Surrogate-model predictions

formula  space group  system  theory  remark  result
diamond cubic Si  Fd-3m  Co_i-H_i pair  ML-predicted HSE06  -  binding energy of the pair in charge state +2 -0.2 eV
LaAlO3  R-3c  vanadium migration by the interstitial mechanism, rhombohedral, charge +3  ML-predicted HSE06  -  migration barrier 1.79 eV
ferroelectric orthorhombic HfO2  -  As_Hf-F_O complex  ML-HSE06  shallow levels aren't counted  -5/-6 ionization level above the VBM 5.92 eV
hexagonal La2O3  P-3m1  1NN complex of the C-on-O substitution with substitutional C on the O site  ML-predicted HSE06  -  binding energy (positive if they attract) (C_O(-1) + C_O(-1) → C_O–C_O(-2)) 1.62 eV
wurtzite GaN  P63mc  Ag_Ga-C_Ga complex  ML-estimated HSE06  shallow levels aren't counted  +1/0 level, VBM-referenced 0.74 eV
wurtzite ZnO  -  first-neighbour pair formed by one Cu atom in place of a host Zn atom and Y occupying one Zn site  surrogate HSE06  -  binding energy for Cu_Zn(0) + Y_Zn(+1) + e⁻ → Cu_Zn–Y_Zn(0) 0.41 eV
diamond  -  interstitial Fe atoms carrying total charge 0  ML-estimated r2SCAN  -  hopping barrier for long-range diffusion 1.27 eV
Hf0.5Zr0.5O2 in hafnia's polar orthorhombic form, with Hf and Zr in alternate (001) planes  -  Mg_Hf substitutional defect directly beside In substituting for Hf  surrogate HSE06  shallow levels aren't counted  position of the +1/0 level above the VBM 0.68 eV
In0.5Ga0.5As, with In and Ga in alternate (001) planes (the real alloy is mostly random)  -  Cu on Ga's site next to Sr on Ga's site  ML-estimated HSE06  shallow levels aren't counted  0/-1 level, VBM-referenced 0.17 eV
β-Si3N4  -  nearest-neighbor pair of a Na_i interstitial and a vacant Si site  estimated HSE06  shallow levels aren't counted  ε(-2/-3) − E_V 2.48 eV
monoclinic ZrO2  P21/c  Ba on Zr's site next to In on Zr's site  ML-HSE06  -  binding energy (positive if they attract) (between neutral defects) 1.06 eV
wurtzite BeO  -  Sb_Be-V_Be complex  ML-predicted HSE06  -  binding energy with pair and constituents neutral 8.64 eV
SiC  -  C-site As with an adjacent C vacancy with charge +1, 3C  surrogate HSE06  -  migration energy 5.99 eV
wurtzite AlN  -  first-neighbour pair formed by a single As atom replacing N and K at an interstitial site  ML-estimated HSE06  -  binding energy (positive if they attract) (As_N(+1) + K_i(+1) → As_N–K_i(+2)) -0.24 eV
β-Ga2O3  C2/m  complex of substitutional Cu on the Ga sublattice and Zr at a Ga site  estimated HSE06  -  energy gain upon Cu_Ga(-2) + Zr_Ga(+1) → Cu_Ga–Zr_Ga(-1) 1.04 eV
bixbyite Sc2O3  -  La on the Sc site next to Ti substituting for Sc  surrogate HSE06  -  binding energy of the pair in charge state 0 0.21 eV
α-Al2O3  -  Sr on Al's site next to interstitial H  estimated HSE06  shallow levels aren't counted  position of the +2/+1 level above the VBM 0.49 eV
quartz (SiO2)  P3221  nearest-neighbor pair of Hf substituting for Si and As substituting for Si  ML-HSE06  -  neutral complex dissociation energy 0.35 eV
zinc-blende GaAs  F-43m  Ag replacing a Ga atom paired with a Li interstitial  ML-estimated HSE06  -  binding energy (positive if they attract) (Fermi level at the valence band's top) 0.3 eV
bixbyite In2O3  -  As in place of one In atom next to a Mn interstitial  ML-HSE06  -  neutral binding energy 1.13 eV
diamond-cubic Ge  Fd-3m  Al substituting for Ge next to substitutional Zn on the Ge sublattice  ML-estimated HSE06  -  binding energy with pair and constituents neutral -0.13 eV
YOF  R-3m  +3 state of La interstitial, rhombohedral  ML-estimated r2SCAN  -  hopping barrier for long-range diffusion 2.39 eV
h-BN  -  complex of Cd on the B site and substitutional I on the N sublattice  estimated HSE06  -  fixed-charge binding energy (q = -1) 1.16 eV
zinc-blende ZnS  -  Zn vacancy beside a N atom occupying a S site  ML-HSE06  -  binding energy (positive if they attract) (Fermi level at the conduction band's bottom) -1.2 eV
cubic GaSb  -  C atom at an interstitial site beside Zr on the Ga site  ML-HSE06  -  binding energy (positive if they attract) (Fermi level at mid-gap) 0.45 eV
HfSiO4  I41/amd  As migration by the vacancy mechanism, zircon-type, on O's site, paired with a vacancy of O, charge +1  ML-predicted r2SCAN  -  kinetic barrier to long-range diffusion 2.73 eV
cubic Y2O3  Ia-3  Sc on Y's site next to interstitial O  ML-predicted HSE06  -  binding energy of the +2 complex 0.51 eV
AlAs  -  diffusion of interstitial vanadium, triply positive  surrogate DFT-HSE06  -  migration barrier 1.57 eV
2H-WSe2  P63/mmc  nearest-neighbor pair of substitutional In on the W sublattice and an I_Se substitution  ML-estimated HSE06  -  binding energy for I_Se(+1) + In_W(-1) → I_Se–In_W(0) 0.57 eV
CoSi2  Fm-3m  vacancy-assisted Mn on Si sites (with V_Si), fluorite-type  estimated r2SCAN  -  energy barrier for diffusion (excluding formation) 1.93 eV
bulk 2H-WS2  -  Mo atom occupying a W site beside F at a S site  ML-predicted HSE06  -  binding energy (positive if they attract) (between neutral defects) 0.06 eV
cubic InP  F-43m  interstitial Ni atom and a single Se atom replacing P on neighbouring sites  ML-HSE06  -  Fermi-level-dependent binding energy at the valence band's top -0.7 eV